tetragonal Y-Co-Ni compound Y3Co2Ni (space group P4/mmm, #123) by ML-r2SCAN -> bulk over shear modulus 1.70
monoclinic Li9Lu4Sc2Sb3O18 (space group P21/m, #11) by ML-HSE06 -> refractive index 1.98
trigonal Mg-Ag-In compound MgAg2In2 (space group P-3m1, #164) by ML-r2SCAN -> mean interband ε2 from 800 to 2500 nm 16.5
rhombohedral barium zirconium sulfide (Ba4ZrS6) (space group R-3c, #167) by ML-r2SCAN+rVV10 -> mean sound speed 2.79 km/s
tetragonal Sr-Ag-Au-Sn compound Sr2AgAu3Sn4 (space group P-4m2, #115) by ML-r2SCAN -> rms Fermi velocity 8.2 ×10⁵ m/s
La2Pt2Sr (space group P4/mbm) by ML-r2SCAN -> absorption of a small sphere in water (400 to 700 nm) 22.3 μm²/μm³
tetragonal CrRe3Tc3Se6S6 (space group P4/n, #85), 300 K by ML-r2SCAN -> median lifetime (heat carriers) 44 ps
monoclinic Na2ZrSe2S (space group C2/m, #12) by ML-r2SCAN+rVV10 -> vibrational free energy (200 K) 5.1 meV/atom